Within ML-DFT (r2SCAN), Bi2F [P21/m] is found to have a volumetric mass density of 8.91 g/cm^3.